Machine-learning estimates for materials that may not exist (not calculations):

[ML-RPBE] SrCu3Ga2 [Cmcm], (112) surface: RPBE Ead(OH) = -1.09 eV
[ML-BEEF-vdW, on RPBE's structures] Nb1 Si1 Sm1(001) surface [P4/nmm]: energy of adsorption Ead of hydrogen at the BEEF-vdW level = -0.32 eV
[ML-RPBE] YZr4N4 [Cm], (110) surface: ΔE_C (RPBE) = 1.15 eV
[ML-r2SCAN meta-GGA] B1 Ni14 V1(011) surface [Pmmm]: ΔE_NH2* (r2SCAN) = -1.04 eV